crystal	symmetry	method	electrical resistivity at 300 K [uOhm cm]
Hf3Co6CuGe3	P4/mmm	ML-r2SCAN	30
Ba2Sc3In8Au6	Amm2	ML-PBEsol	54
NbAl2Pt3	Ima2	ML-r2SCAN	33
Li3Ga2	R-3m	ML-r2SCAN	12
Hf4TiPt3O4	P4/mmm	ML-r2SCAN	37
Zr4NiFe	I422	ML-r2SCAN	111
CaDy4In4Fe12Ni	P3m1	ML-r2SCAN	80
Hf9Ni11	I4/m	ML-r2SCAN	64
Cs3Y2ThS6	C2/m	ML-r2SCAN	57
Sr3Mg11	Cmm2	ML-r2SCAN	29
La2Zn6Co7Si3	Immm	ML-r2SCAN	64
MgZnGe	Pbcn	ML-r2SCAN	45
Cu64SbAs7	Cmcm	ML-r2SCAN	14
Hf6Ta2SbC3N4	P4/mmm	ML-PBEsol+SOC	26
V12Ga3P	Pmmm	ML-PBEsol+SOC	168
NpU3B48	Amm2	ML-r2SCAN	48